Estimated by a model fitted to DFT

β-Ga2O3, nearest-neighbor pair of an yttrium atom occupying a gallium site and germanium replacing a gallium atom
functional: ML-estimated HSE06
complex binding energy with E_F at the host's own trapped hole's level: 0.05 eV